Estimated by a model fitted to DFT

| compound | functional | remark | work of separation [J/m²] |
|---|---|---|---|
| film of NbO(100) on Sr(10$\bar{1}$0) | estimated r2SCAN+rVV10 | - | 2.21 |
| film of hexagonal Si$_3$N$_4$(10$\bar{1}$0) on SrAgP(0001) | estimated r2SCAN+rVV10 | - | 1.85 |
| Fm-3m Th(111) on I41md TaP(101) | estimated r2SCAN+rVV10 | - | 3.56 |
| film of NbAs(001) on SnO(001) | estimated r2SCAN+rVV10 | this method failed a lab check: work of separation | 1.92 |
| film of CuInS$_2$(101) on SiO$_2$(100) [P4$_1$2$_1$2] | estimated r2SCAN+rVV10 | - | 1.79 |
| film of TbMg(110) on Ti$_3$InN(100) | estimated r2SCAN+rVV10 | - | 2.42 |
| Pm-3m Ti3AlN(110) on P63/mmc MnSb(10-10) | estimated r2SCAN+rVV10 | - | 3.14 |
| I4/mmm Mn3Ga(001) on Pa-3 PdAs2(100) | estimated r2SCAN+rVV10 | - | 2.77 |
| Pnnm CuSe2(010) on I4/mcm Ni2B(110) | estimated r2SCAN+rVV10 | - | 2.43 |
| film of Cu(110) on TiSi(210) | estimated r2SCAN+rVV10 | - | 2.74 |
| Fm-3m Rh2P(100) on Pnma MgB4(001) | estimated r2SCAN+rVV10 | this method failed a lab check: work of separation | 4.67 |
| film of HgIn(11$\bar{2}$0) on Ca$_2$Si(001) | estimated r2SCAN+rVV10 | this method failed a lab check: work of separation | 1.43 |